# Learned estimates of DFT results for real and hypothetical materials

Ca6 Ga1 Si2 (P3m1, trigonal) was studied in ML-r2SCAN meta-GGA, where its plasma frequency equals 1.8 eV.
Within ML-r2SCAN meta-GGA, Co2TiGa (P63/mmc) is found to have a plasma frequency of 2.5 eV.
Within ML-r2SCAN+rVV10, FrCa10Be2N6 (Pnn2) is found to have a plasma frequency of 1.7 eV.
Co9 Fe8 Y2 (P6/mmm, hexagonal) was studied in ML-r2SCAN meta-GGA, where its plasma frequency equals 3.9 eV.
Al4 Ir4 La3 (C2/m, monoclinic) was studied in ML-r2SCAN meta-GGA, where its plasma frequency equals 3.0 eV.
Within ML-r2SCAN meta-GGA, Sn1 V3 (P6₃/mmc, hexagonal) is found to have a plasma frequency of 1.9 eV.
Cd3 Na1 Rh1 (Cmmm, orthorhombic) was studied in ML-r2SCAN meta-GGA, where its plasma frequency equals 4.2 eV.
Within ML-r2SCAN meta-GGA, ScZr2Ag (P4mm) is found to have a plasma frequency of 3.3 eV.